Crystal & Space group & Case & Functional & Remark & Result \\
\hline
amorphous Ta60Lu40 oxynitride with 50% N & - & - & ML-r²SCAN+rVV10 & a learned potential made the glass & energy of formation -2.39 eV/atom \\
MgSn3O4 & P-62c & - & ML-DFT (r2SCAN) & - & optical dielectric constant calculated with r2SCAN 6.31 \\
As(0001)/single-layer BiOBr junction & - & - & ML-r²SCAN+rVV10 with HSE06 band edges & this method failed a lab check & n-type SBH -0.14 eV \\
Mg6SnGe2 & P2/m & V_Sn⁰ defect, Sn-rich growth conditions & ML-DFT (r2SCAN) & - & E_form 2.40 eV \\
ordered Hf2.5Ti2.5FeGeSb & I4/mcm & - & ML-DFT (r2SCAN) & - & E_f -0.55 eV/atom \\
La2CuMnSe5 & Cmc21 & V_Se⁰ defect, Se-rich growth conditions & ML-DFT (r2SCAN) & - & E_form 1.01 eV \\
AsHF4 & Cc & F–H exchange defect, charge: 0 & ML-r²SCAN+rVV10 & - & formation energy of a pair of neighbouring anti-site defects 0.45 eV \\
Fe2MoO6 & C2/c & - & ML-r²SCAN+U, with HSE06's ε∞ & - & εs 15.8 \\
ordered UAl0.75Ga0.25Pt2 & P31m & (10-10) surface & ML-DFT (r2SCAN) & - & specific surface energy 1.55 J m-2 \\
Zn10Ga4Cu2Ni3Ag4 & Cmcm & - & ML-DFT (r2SCAN) & - & rigidity modulus 39.7 GPa \\
amorphous magnesium silicon strontium oxide (Mg0.74Si0.14Sr0.12O1.14) & - & - & ML-DFT (r2SCAN) & a learned potential made the glass & predicted band gap Eg including band-tail states 3.65 eV \\
NaZn(BH4)3 & P21/c & - & ML-DFT (r2SCAN) & - & high-frequency relative permittivity 2.36 \\
Rb3Ga5As14 & P23 & - & ML-DFT (r2SCAN) & - & optical dielectric constant calculated with r2SCAN 10.5 \\
BeSe(110) with a PrOCl(001) overlayer & - & - & ML-r²SCAN+rVV10 with HSE06 band edges & 4f levels left out & valence band offset (PrOCl relative to BeSe) -1.72 eV \\
Mn3Cu5Mo2Pt5 & P-3m1 & - & ML-DFT (r2SCAN) & - & bulk resistivity at room temperature 29.9 micro-ohm cm \\
VB/Si(100) interface & - & - & ML-DFT (r2SCAN) & - & interfacial energy 2.11 J m-2 \\
Ca2MnP2 & Ibam & - & ML-hybrid DFT (HSE06) & - & predicted energy gap 1.72 eV \\
DyPtY & Pnma & - & ML-DFT (r2SCAN) & - & bulk resistivity at room temperature 97 micro-ohm cm \\
rhombohedral Al2O3(01-12) with a BaAu2P4(001) overlayer, fit 3 & - & - & ML-r²SCAN+rVV10 with HSE06 band edges & - & valence band offset (BaAu2P4 relative to Al2O3) 3.89 eV \\
GeSn (Sn fraction 0.125)/SiGe (Ge fraction 0.28125) heterostructure, strained to InP (001) & - & - & ML-HSE06 + SOC & this method failed a lab check & valence band offset (Ge0.875Sn0.125 relative to Si0.71875Ge0.28125) 0.39 eV \\
Sr2ZnO3 & Pnma & N_O defect, at the defect's most favorable μ limit & ML-r²SCAN with HSE06 band edges & further charges may be stable & formation energy (EF = Eg/2) 2.25 eV \\
Rh3Sn7 & Im-3m & - & ML-DFT (r2SCAN) & - & bulk resistivity at room temperature 37.6 micro-ohm cm \\
Ca2BN2F & Pnma & - & ML-DFT (r2SCAN) & - & high-frequency relative permittivity 3.45 \\
CaPt(SO4)2 & C2/m & - & ML-DFT (r2SCAN) & - & mh* 4.3 m_0 \\